Estimates for ideal, clean interfaces

Mo<sub>3</sub>Ga(110)/Nb(110) stack | estimated r²SCAN+rVV10 | work of separation 4.8 J/m²
ScGe(111)/TaB<sub>2</sub>(0001) stack | estimated r²SCAN+rVV10 | work of separation 3.62 J/m²
BaWO<sub>4</sub>(112)/AlP(100) stack | estimated r²SCAN+rVV10 | work of separation 1.22 J/m²
ThGe(100)/SrGa<sub>4</sub>(103) stack | estimated r²SCAN+rVV10 | work of separation 1.51 J/m²
Ir(110)/TiN(100) stack | estimated r²SCAN+rVV10 | work of separation 3.16 J/m²
Pm-3m NbO(100) on Pm-3m PbTiO3(100) | estimated r²SCAN+rVV10 (remark: this method failed a lab check: work of separation) | work of separation 3.01 J/m²
Fm-3m Pt(111) on I4/mcm Mo5Ge3(110) | estimated r²SCAN+rVV10 | work of separation 4.7 J/m²
MgAl<sub>2</sub>Se<sub>4</sub>(0001)/MoSe<sub>2</sub>(0001) stack | estimated r²SCAN+rVV10 | work of separation 0.25 J/m²
Ag(111)/TlInTe<sub>2</sub>(100) stack | estimated r²SCAN+rVV10 (remark: this method failed a lab check: work of separation) | work of separation 0.65 J/m²
NiAs(10-10)/TiB<sub>2</sub>(0001) stack | estimated r²SCAN+rVV10 | work of separation 3.89 J/m²
WB<sub>2</sub>(0001)/Cr<sub>5</sub>B<sub>3</sub>(112) stack | estimated r²SCAN+rVV10 | work of separation 5.63 J/m²
PtS(101)/InTaO<sub>4</sub>(11-1) stack | estimated r²SCAN+rVV10 | work of separation 1.19 J/m²